Estimates, from a fitted model

Columns: ML-estimated bulk modulus [GPa]; ML-estimated mean atomic volume [Å³]; ML-estimated Debye temperature [K]
Ge₂InKO₆ | 78, 14.0, 404
CaB12 (Fm-3m) | 195, 8.2, 1166
CeSb3F12 | 30.9, 16.0, 246
Eu₂Ga₃Os | 77, 21, 221
Be₃C₆Cr₂O₁₈ | 64, 11.8, 536
BePb₂Se₆Sr | 34.2, 27, 166
Fe0.8Co1.2 (Im-3m) | 181, 11.6, 467
C₂NbPr | 171, 14.5, 488